# Properties predicted by machine learning for known or invented materials (not first-principles results)

According to ML-r²SCAN+rVV10 with HSE06 band edges, P63/mmc LaSeF(0001)/P-4m2 AlGaAs2(001) [zincblende (100)] has a valence-band offset (film minus the substrate) of -0.98 eV.
According to ML-r2SCAN meta-GGA, K7BaLa2B15O30 (#155) has an average electron effective mass of 0.67 m₀.
At the ML-r2SCAN meta-GGA level, the (131) surface plane of Ru5B6 (#65) shows a work function φ of 5.05 eV.
At the ML-r2SCAN meta-GGA level, Ca6ZrO8 (Fm-3m) shows a static relative permittivity of 12.9.
At the ML-r²SCAN+rVV10 with HSE06 band edges level, Im-3m Li(110) deposited on F-43m ErAuSn(100) (remark: this method failed a lab check; 4f levels left out) shows an n-type Schottky barrier height of 0.09 eV.
At the ML-HSE06 + SOC level, an In0.0625Al0.75Ga0.1875N/AlN heterostructure, coherently strained to (0001)-oriented ZnO (remark: this method failed a lab check) shows a conduction-band offset (second layer minus the first layer) of 0.66 eV.
According to ML-r2SCAN meta-GGA, crystalline Zr3WC4 on amorphous HfO2 (remark: a learned potential made the glass) has a work of separation with slabs frozen at the interface geometry of 1.79 J m⁻².
According to ML-r²SCAN+rVV10, a-Al0.57La0.43O1.5 (remark: a learned potential made the glass) has a per-atom formation energy of -3.48 eV atom⁻¹.